Rough figures, taken from calculations and perturbed at random.

According to approximate r2SCAN, the (3+/+) thermodynamic transition level above the valence band edge for Ti on In's site next to a vacancy of O in bixbyite In2O3 (Ia-3) equals 1.81 eV.
According to approximate r2SCAN, the GB segregation free energy for the Rh host with Zn solute at T = 450 K equals about -0.09 eV.
For reference, the approximate r2SCAN (VASP, unrelaxed, k points: 3) change in electron Schottky barrier height for silicon contacted by amorphous Ti0.50Si0.50 (wide sample 5) with As in place of Si at site 1 of plane 4 (4 neighboring Si atoms) is about -0.48 eV.
With the approximate r2SCAN (Ansatz, on a learned potential's structure, grain ang: 15, mesh ang: 48, relaxed ang: 10) functional, the segregation energy per point defect for a Σ5(210) Ir GB with Si_i at site 1 works out to about -1.7 eV.
The approximate HSE06 with spin–orbit coupling data give the barrier height for holes going from In0.5Al0.5As to In0.25Al0.1875Ga0.5625As for In0.5Al0.5As/In0.25Al0.1875Ga0.5625As on InP(001) as about -0.40 eV.
For diffusion of interstitial Ag in zirconium silicate (ZrSiO4) (I41/amd, zircon-type, 1+ charge state), the approximate r2SCAN upper-bound migration barrier for 3D percolation is 2.7 eV.
The approximate r2SCAN functional places the migration energy barrier Em parallel to the (1 0 0) plane for diffusion of interstitial Cl in zirconia (ZrO2) (P21/c, monoclinic, 1+ charge state) (remark: The r2SCAN search in 96 sites also met a path whose top is at only about 1.2 eV) at about 1.7 eV.
[approximate HSE06] The metastable (-/2-) thermodynamic transition level above the valence band edge for a N-site vacancy complexed with an interstitial H atom (V(N)–H(i)) in sinoite (disilicon dinitride oxide) (remark: v_N–H_i can rearrange into a lower defect) is 4.07 eV.
